Surrogate-model predictions

## P-3m1 TiSe2(0001) on P-3m1 Ta2C(01-11)
ML-estimated r2SCAN+rVV10 results
work of separation: 1.48 J/m2

## vanadium(110)/Si-terminated cobalt monosilicide (111) (FeSi type) interface
ML-estimated r2SCAN+rVV10 results
remark: this method has passed no lab check, and failed one on pairs that react
work of separation: 4.88 J/m2

## silver zinc tin sulfide (110) on a BiCuS2(001) substrate
ML-estimated r2SCAN+rVV10 results
work of separation: 0.59 J/m2

## nickel germanide (011) on a bismuth oxyfluoride (001) substrate
ML-estimated r2SCAN+rVV10 results
remark: this method failed a lab check: work of separation
work of separation: 0.44 J/m2

## niobium-germanium(100) on a β-Co(111) substrate
ML-estimated r2SCAN+rVV10 results
work of separation: 3.82 J/m2

## P21/m Pt6Si5(001) on P63/mmc Ta3AlC2(0001)
ML-estimated r2SCAN+rVV10 results
work of separation: 4.45 J/m2

## nickel disilicide (110) on a niobium monoboride (001) substrate
ML-estimated r2SCAN+rVV10 results
work of separation: 3.29 J/m2

## thulium(0001) on an osmium(0001) substrate
ML-estimated r2SCAN+rVV10 results
work of separation: 4.39 J/m2

## barium bromide (001) on a tin dioxide (101) substrate
ML-estimated r2SCAN+rVV10 results
work of separation: 0.76 J/m2

## Pm-3m FeRh(110) on Pnma TiB(001)
ML-estimated r2SCAN+rVV10 results
work of separation: 4.45 J/m2

## calcium sulfate (001) on a lead sulfide (111) substrate
ML-estimated r2SCAN+rVV10 results
work of separation: 0.22 J/m2

## trigonal lanthanum oxide (0001) on a KErTe2(10-11) substrate
ML-estimated r2SCAN+rVV10 results
work of separation: 0.55 J/m2

## YNi2(100) on a CaO2H2(0001) substrate
ML-estimated r2SCAN+rVV10 results
remark: this method failed a lab check: work of separation
work of separation: 1.07 J/m2

## ruthenium aluminide (100) on a SrZn2As2(10-11) substrate
ML-estimated r2SCAN+rVV10 results
remark: this method failed a lab check: work of separation
work of separation: 2.96 J/m2

## ScRh3(100) on a Zr3O(10-11) substrate
ML-estimated r2SCAN+rVV10 results
work of separation: 4.88 J/m2

## Rb2PtS2(001) on a calcium carbonate (10-14) substrate
ML-estimated r2SCAN+rVV10 results
work of separation: 0.34 J/m2

## Ti3O(10-10) on a Ti2AlN(0001) substrate
ML-estimated r2SCAN+rVV10 results
work of separation: 3.56 J/m2

## titanium(0001)/lanthanum hexaboride (111) (calcium hexaboride type) interface
ML-estimated r2SCAN+rVV10 results
remark: this method has passed no lab check, and failed one on pairs that react
work of separation: 3.51 J/m2

## cobalt disilicide (110) on a scandium monoselenide (100) substrate
ML-estimated r2SCAN+rVV10 results
work of separation: 2 J/m2

## vanadium(111) on a niobium-tin(111) substrate
ML-estimated r2SCAN+rVV10 results
work of separation: 4.96 J/m2

## yttrium(0001)/strontium molybdate(IV) (110) (cubic perovskite type) interface
ML-estimated r2SCAN+rVV10 results
remark: this method has passed no lab check, and failed one on pairs that react
work of separation: 3 J/m2

## Cmcm Pd3Te2(010) on P4/nmm LiOH(001)
ML-estimated r2SCAN+rVV10 results
remark: this method failed a lab check: work of separation
work of separation: 0.33 J/m2

## Pd4Se(001) on a zirconium trisulfide (001) substrate
ML-estimated r2SCAN+rVV10 results
remark: this method failed a lab check: work of separation
work of separation: 1.19 J/m2

## P4/mmm TaRu(101) on Pnma PtSi(011)
ML-estimated r2SCAN+rVV10 results
work of separation: 3.45 J/m2